Estimated by a model fitted to DFT

* In0.5Ga0.5As, with In and Ga in alternate (001) planes (the real alloy is mostly random), substitutional manganese on the gallium sublattice paired with sodium substituting for indium: surrogate HSE06 (remark: shallow levels aren't counted) -1/-2 level relative to the VBM 0.32 eV
* monoclinic HfO2, vacancy of O next to interstitial Cu: ML-estimated HSE06 (remark: shallow levels aren't counted) ε(+3/+1) referenced to the valence band edge 3.16 eV
* tetragonal GeO2, substitutional Ag on the Ge site in the first coordination shell of La on the Ge sublattice: surrogate HSE06 (remark: shallow levels aren't counted) transition level above valence band (-3/-4) 2.6 eV
* Hf0.5Zr0.5O2 in hafnia's polar orthorhombic form, with Hf and Zr in alternate (001) planes, nearest-neighbour configuration of K on the Hf sublattice and substitutional Si on the Hf site: ML-predicted HSE06 (remark: shallow levels aren't counted) -1/-3 ionization level above the VBM 2.03 eV
* wurtzite AlN, As on N's site next to Sc on Al's site: ML-HSE06 (remark: shallow levels aren't counted) +2/+1 level relative to the VBM 0.85 eV
* rhombohedral perovskite LaAlO3, substitutional Cu on the La site in the first coordination shell of Ca at a site normally held by Al: ML-HSE06 (remark: shallow levels aren't counted) thermodynamic charge transition level (+1/0) from the valence band 0.52 eV
* 4H-SiC [P63mc], vanadium interstitial next to C-site F: ML-predicted HSE06 hybrid DFT (remark: shallow levels aren't counted) (+2/+1) double donor level above the valence band 1.52 eV
* InGaZnO4 [P2/m], oxygen replacing a gallium atom next to an Y_Zn substitution, an ordered alloy: ML-HSE06 (remark: shallow levels aren't counted) position of the +1/0 level above the VBM 2.12 eV
* monoclinic Ga2O3, Na on Ga's site next to interstitial O: ML-estimated HSE06 (remark: shallow levels aren't counted) energy of the 0/-1 transition above the valence band top 1.3 eV
* alpha-Al2O3 [R-3c], Zn_Al-Cr_i complex: surrogate HSE06 (remark: shallow levels aren't counted) E(-1/-2) − E_VBM 7.82 eV
* low quartz (SiO2), nearest-neighbor pair of a Be_i interstitial and aluminum in place of one silicon atom: ML-predicted HSE06 (remark: shallow levels aren't counted) transition level above valence band (+1/-1) 6.19 eV
* zinc-blende ZnS, one N atom in an interstitial position in the first coordination shell of Al on the Zn sublattice: ML-estimated HSE06 (remark: shallow levels aren't counted) E(+2/+1) − E_VBM 0.18 eV
* bulk hexagonal BN, Lu_B-V_B complex: ML-estimated HSE06 (remark: shallow levels aren't counted) thermodynamic -2/-3 level above the valence band 5.07 eV
* diamond, I on C's site next to Nb on C's site: ML-estimated HSE06 (remark: shallow levels aren't counted) ε(0/-1) above the valence band maximum 4.68 eV
* bixbyite Y2O3, In_Y substitutional defect directly beside Li substituting for Y: surrogate HSE06 (remark: shallow levels aren't counted) (0/-1) level measured from the valence band maximum 1.33 eV
* hexagonal La2O3, Si_La-H_i pair: ML-HSE06 (remark: shallow levels aren't counted) thermodynamic 0/-2 level above the valence band 4.91 eV
* wurtzite GaN [P63mc], complex of the nitrogen vacancy and a vacancy on the nitrogen site: ML-estimated HSE06 (remark: shallow levels aren't counted) transition level above valence band (+2/+1) 2.4 eV
* 2H-WSe2, silicon at a tungsten site beside molybdenum replacing a tungsten atom: estimated HSE06 (remark: shallow levels aren't counted) transition level above valence band (0/-1) 0.42 eV
* fluorite CaF2, complex of interstitial manganese and an extra, interstitial oxygen atom: surrogate HSE06 (remark: shallow levels aren't counted) E(+3/+2) − E_VBM 2.13 eV